Estimates for ideal, clean interfaces

Calculations on Pm-3m YZn(100) on Fd-3m MgIn2S4(100) with ML-predicted r²SCAN+rVV10 (remark: this method failed a lab check: work of separation) yield an ideal work of separation of 2.9 J/m².
With ML-predicted r²SCAN+rVV10, we obtain for Fm-3m K2PdCl6(110) on Fm-3m RbCl(100) an ideal work of separation of 0.2 J/m².
Calculations on a bct In(110)/NiAs-type RhTe(10-10) stack with ML-predicted r²SCAN+rVV10 yield an ideal work of separation of 1.4 J/m².
Calculations on a rhombohedral Y2C(10-14)/hexagonal NiSb(10-10) stack with ML-predicted r²SCAN+rVV10 yield an ideal work of separation of 1.8 J/m².
Calculations on a L12 NbRh3(111)/hexagonal V2AlC(0001) stack with ML-predicted r²SCAN+rVV10 yield an ideal work of separation of 5.5 J/m².
With ML-predicted r²SCAN+rVV10, we obtain for R-3 La4Ti3O12(10-14) on R-3m B6O(01-12) an ideal work of separation of 1.8 J/m².
With ML-predicted r²SCAN+rVV10, we obtain for a spinel ZnRh2O4(110)/chalcopyrite CuAlTe2(110) stack an ideal work of separation of 2.1 J/m².
Calculations on Pm-3m NdCd(110) on R-3m NaLuS2(10-14) with ML-predicted r²SCAN+rVV10 (remark: this method failed a lab check: work of separation) yield an ideal work of separation of 1.1 J/m².
Calculations on a 3C-Ag(100)/rhombohedral KDyS2(10-14) stack with ML-predicted r²SCAN+rVV10 (remark: this method failed a lab check: work of separation) yield an ideal work of separation of 0.8 J/m².
With ML-predicted r²SCAN+rVV10, we obtain for a hexagonal GaN(11-20)/orthorhombic Na3AgO2(001) stack an ideal work of separation of 1.3 J/m².
With ML-predicted r²SCAN+rVV10, we obtain for a tetragonal MoO2(100)/tetragonal Rb2HgO2(001) stack (remark: this method failed a lab check: work of separation) an ideal work of separation of 0.3 J/m².
Calculations on a cubic Laves phase MgCu2(100)/cubic MgPd(100) stack with ML-predicted r²SCAN+rVV10 yield an ideal work of separation of 3 J/m².
With ML-predicted r²SCAN+rVV10, we obtain for P-31m Ta2N(11-2-1) on P3121 Te(10-10) (remark: this method failed a lab check: work of separation) an ideal work of separation of 2.6 J/m².
With ML-predicted r²SCAN+rVV10, we obtain for an anti-ThCr2Si2-type Gd2BiO2(101)/hexagonal PdTe(0001) stack an ideal work of separation of 1.5 J/m².
With ML-predicted r²SCAN+rVV10, we obtain for a 3C-Ag(110)/rhombohedral Ni3Se2(10-11) stack an ideal work of separation of 1.4 J/m².
With ML-predicted r²SCAN+rVV10, we obtain for a monoclinic Ga2O3(100)/orthorhombic OsP2(101) stack an ideal work of separation of 0.7 J/m².